At the ML-r²SCAN level, the (1 0 0) monoclinic InScSb2O8 surface (C2/c, no. 15) (from the bulk band edges) shows an ionization potential of 7.7 eV.

At the ML-r2SCAN+U+rVV10 level, the (1 0 1) tetragonal CdNa3Br5 surface (I4/mcm, no. 140) (from the bulk band edges) shows an ionization potential of 6.9 eV.

According to ML-HSE, the (1 0 0) monoclinic GaAlYLaN4 surface (C2/c, no. 15) (from the bulk band edges) has an ionization potential of 3.9 eV.

According to ML-HSE, the (1 0 0) monoclinic W3Tl8O13 surface (P2, no. 3) (from the bulk band edges) has an ionization potential of 5.5 eV.